Surrogate-model predictions

Fm-3m PbSe(100) on P4/nmm BiOF(001)
functional: surrogate r2SCAN+rVV10
interface separation energy: 0.4 J m-2

cubic CoGa(110) on top of monoclinic Ga2O3(100)
functional: surrogate r2SCAN+rVV10
remark: this method failed a lab check: work of separation
interface separation energy: 0.7 J m-2

α-Pt2Si(100) on top of antiperovskite Ti3InN(111)
functional: surrogate r2SCAN+rVV10
interface separation energy: 3.7 J m-2

WC-type ZrTe(10-10) on top of tetragonal InGaSb2(100) [zincblende (110)]
functional: surrogate r2SCAN+rVV10
remark: this method failed a lab check: work of separation
interface separation energy: 0.3 J m-2